Compound, Space group, Method, R(550 nm) [%]
orthorhombic Sc6Si2PPd3, No. 44, ML-DFT (r2SCAN), 46.2
orthorhombic Cr2In10Si4Ir5W8, No. 51, ML-DFT (r2SCAN), 52.0
orthorhombic Sc2Zn3Ge, No. 69, ML-DFT (r2SCAN), 46.9
tetragonal Sc2NiPtCu2In2, No. 115, ML-DFT (r2SCAN), 43.5
orthorhombic HfNbNi, No. 62, ML-DFT (r2SCAN), 56.4
hexagonal YBeIn, No. 189, ML-DFT (r2SCAN), 52.8
orthorhombic Ba3Pt2Ag3, No. 63, ML-DFT (r2SCAN), 41.1
rhombohedral Ca3PdAs8, No. 160, ML-DFT (r2SCAN), 41.6
orthorhombic Ba2NiBi3, No. 69, ML-r2SCAN+rVV10, 45.1
tetragonal CaRu2SiAs, No. 107, ML-DFT (r2SCAN), 44.9
orthorhombic BaPtCuZr5, No. 44, ML-DFT (r2SCAN), 55.5
cubic Sc3BiAl2C, No. 227, ML-DFT (r2SCAN), 47.9
rhombohedral PMgPtAg, No. 160, ML-DFT (r2SCAN), 39.1
orthorhombic Al9In3Ga2, No. 71, ML-DFT (r2SCAN), 88.7
Pt4Bi3Sb5, P-1, ML-DFT (r2SCAN), 58.6
trigonal Sr2Pt4SnBi3, No. 156, ML-DFT (r2SCAN), 50.5